Within ML-DFT (r2SCAN), GaMoO4Br (P21/c) is found to have a valence band DOS mass of 5.8 m_0.
orthorhombic ThPb2Na3Te6 (Pnma) was studied in ML-r2SCAN+rVV10, where its valence band DOS mass equals 1.62 m_0.
rhombohedral MoZn3O6 (R3) was studied in ML-r2SCAN+U, where its valence band DOS mass equals 4.9 m_0.
monoclinic AlLa15O24 (C2) was studied in ML-DFT (r2SCAN), where its valence band DOS mass equals 6.7 m_0.
Within ML-r2SCAN+rVV10, Rb2MgNpS4 (P2/m) is found to have a valence band DOS mass of 3.48 m_0.
orthorhombic GaCrNa3PSe7 (Pnma) was studied in ML-DFT (r2SCAN), where its valence band DOS mass equals 4.2 m_0.
Within ML-r2SCAN+U, Mn3CaNb2O9 (C2) is found to have a valence band DOS mass of 7.0 m_0.
Na3Mn2Cl7 (I4/mmm) was studied in ML-r2SCAN+U+rVV10, where its valence band DOS mass equals 7.0 m_0.
triclinic C16H24N2NiO10S2 (P-1) was studied in ML-r2SCAN+rVV10, where its valence band DOS mass equals 7.0 m_0.
Within ML-r2SCAN+U, monoclinic CuCoScF7 (P2) is found to have a valence band DOS mass of 14.0 m_0.
Within ML-DFT (r2SCAN), Bi3B5O12 (Ia-3d) is found to have a valence band DOS mass of 2.97 m_0.
Within ML-r2SCAN+rVV10, monoclinic Ir2PdS4 (P21/c) is found to have a valence band DOS mass of 1.77 m_0.
Within ML-r2SCAN+U, Ba2CrGeO6 (I4/mmm) is found to have a valence band DOS mass of 4.7 m_0.
tetragonal BeSiAs2 (I-42d) was studied in ML-DFT (r2SCAN), where its valence band DOS mass equals 0.88 m_0.
TlCa2AcSe4 (I4/mmm) was studied in ML-r2SCAN+rVV10, where its valence band DOS mass equals 0.55 m_0.
rhombohedral Ag3Na3As2 (R-3m) was studied in ML-r2SCAN+rVV10, where its valence band DOS mass equals 1.15 m_0.